Q: What does ML-r²SCAN give for tetragonal HfTi5Fe4 (space group P4/mmm, No. 123)?
A: The estimated E_g is 0.00 eV.

Q: What does ML-r²SCAN give for rhombohedral MgGa3Co4 (space group R-3m, No. 166)?
A: The plasma frequency is 4.00 eV.

Q: What does ML-r2SCAN+rVV10 give for amorphous SiAlOxNy (Si:Al = 78:22, O:N = 37:63) (remark: a learned potential made the glass)?
A: The ΔE_f is -1.74 eV/atom.

Task: estimate the ML-r²SCAN result for orthorhombic NaV4Cd4Ag3O16 (space group Pnma, No. 62) (remark: without LO-TO splitting).
Answer: top zone-centre optical mode 903 cm⁻¹

Task: estimate the ML-r²SCAN result for paired Sr-on-Ga and Ga-on-Sr antisites in orthorhombic SrGa (space group Cmcm, No. 63) (charge: 0).
Answer: swap energy ΔE_swap for two nearby atoms 2.74 eV

Q: What does ML-r2SCAN+rVV10 give for tetragonal ZnCd12Hg2Se15 (space group I-4, No. 82) (remark: without LO-TO splitting)?
A: The top zone-centre optical mode is 209 cm⁻¹.

Task: estimate the ML-r²SCAN result for cubic Ca2SnI6 (space group Fm-3m, No. 225).
Answer: ΔE_f -1.36 eV/atom

Task: estimate the ML-HSE06 + SOC result for AlAs0.125Sb0.875/InAs0.9375Sb0.0625 on GaSb(001) (remark: this method failed a lab check).
Answer: conduction band offset E_c(InAs0.9375Sb0.0625) − E_c(AlAs0.125Sb0.875) -1.37 eV